Approximate values from a learned model for possibly hypothetical materials:

With ML-DFT (r2SCAN), we obtain for hexagonal CInNbV in No. 187 an interband imaginary permittivity ε″ at 1.5 eV of 22.8.
With ML-DFT (r2SCAN), we obtain for tetragonal Mn3Ti5N5 (manganese titanium nitride) in No. 123 an interband imaginary permittivity ε″ at 1.5 eV of 17.5.
With ML-DFT (r2SCAN), we obtain for Ca2Ru3B in P63/mmc an interband imaginary permittivity ε″ at 1.5 eV of 27.2.
Calculations on monoclinic Cu-Zn-In compound Cu8Zn4In in No. 12 with ML-DFT (r2SCAN) yield an interband imaginary permittivity ε″ at 1.5 eV of 11.3.
With ML-DFT (r2SCAN), we obtain for trigonal Co4Fe4HfInTa in No. 164 an interband imaginary permittivity ε″ at 1.5 eV of 29.6.
With ML-DFT (r2SCAN), we obtain for monoclinic Mo2Te3 (molybdenum telluride) in No. 11 an interband imaginary permittivity ε″ at 1.5 eV of 11.4.
With ML-r²SCAN+rVV10, we obtain for Dy4CrGe4Ru3O4 in P4/nmm an interband imaginary permittivity ε″ at 1.5 eV of 10.3.
Calculations on hexagonal Ba-La-Al compound BaLaAl in No. 194 with ML-DFT (r2SCAN) yield an interband imaginary permittivity ε″ at 1.5 eV of 25.0.
With ML-DFT (r2SCAN), we obtain for hexagonal Pr-Ru-Y compound PrRuY in No. 189 an interband imaginary permittivity ε″ at 1.5 eV of 32.4.
Calculations on monoclinic Y-Cu-Al compound YCu2Al3 in No. 6 with ML-DFT (r2SCAN) yield an interband imaginary permittivity ε″ at 1.5 eV of 29.4.
With ML-r²SCAN+rVV10, we obtain for tetragonal Na2Zr3Ti3Te12 (sodium zirconium titanium telluride) in No. 123 an interband imaginary permittivity ε″ at 1.5 eV of 10.7.
Calculations on rhombohedral Pd-Zn-Au compound Pd3ZnAu3 in No. 166 with ML-DFT (r2SCAN) yield an interband imaginary permittivity ε″ at 1.5 eV of 22.8.
Calculations on tetragonal Sr-Y compound Sr3Y in No. 123 with ML-DFT (r2SCAN) yield an interband imaginary permittivity ε″ at 1.5 eV of 14.7.
Calculations on cubic La-Au-Zn compound La4AuZn in No. 216 with ML-DFT (r2SCAN) yield an interband imaginary permittivity ε″ at 1.5 eV of 34.9.
Calculations on CoGa2Sn6 in P-31m with ML-r²SCAN+rVV10 yield an interband imaginary permittivity ε″ at 1.5 eV of 47.9.
With ML-DFT (r2SCAN), we obtain for hexagonal AsSbV2Zr4 in No. 187 an interband imaginary permittivity ε″ at 1.5 eV of 25.8.
With ML-DFT (r2SCAN), we obtain for monoclinic Ca2Ge5 (calcium germanide) in No. 12 an interband imaginary permittivity ε″ at 1.5 eV of 18.0.
Calculations on tetragonal Y-Ca-Ag compound Y5CaAg4 in No. 122 with ML-DFT (r2SCAN) yield an interband imaginary permittivity ε″ at 1.5 eV of 12.5.
Calculations on tetragonal Ni-Pd-Cr-Al compound NiPdCrAl in No. 99 with ML-DFT (r2SCAN) yield an interband imaginary permittivity ε″ at 1.5 eV of 26.0.
Calculations on UNi3B in P21 with ML-DFT (r2SCAN) yield an interband imaginary permittivity ε″ at 1.5 eV of 35.9.
Calculations on tetragonal Mg-Au-Al compound MgAu4Al4 in No. 87 with ML-DFT (r2SCAN) yield an interband imaginary permittivity ε″ at 1.5 eV of 33.6.
Calculations on tetragonal La-Mg-Sn compound LaMg4Sn2 in No. 136 with ML-DFT (r2SCAN) yield an interband imaginary permittivity ε″ at 1.5 eV of 27.3.
Calculations on trigonal Mo3S4Se2Te2W in No. 156 with ML-r²SCAN+rVV10 yield an interband imaginary permittivity ε″ at 1.5 eV of 4.29.
With ML-DFT (r2SCAN), we obtain for trigonal La-Mn-Zn-Pd compound La4MnZn12Pd in No. 156 an interband imaginary permittivity ε″ at 1.5 eV of 32.3.